According to ML-r²SCAN+U, the (10-2) surface of Ba2GaWO6 (P21/c) has an estimated surface gap of 1.28 eV.
At the ML-DFT (r2SCAN) level, C1b MnAuSb shows a net magnetic moment μ of 0.000 μB per atom.